Machine-learning estimates, not calculations

When the first-neighbour pair formed by substitutional Ca on the Si site and one Ge atom in place of a host Si atom in α-quartz SiO2 is calculated with ML-predicted HSE06, the stabilization energy of the pair in Ca_Si(0) + Ge_Si(0) → Ca_Si–Ge_Si(0) is 0.44 eV.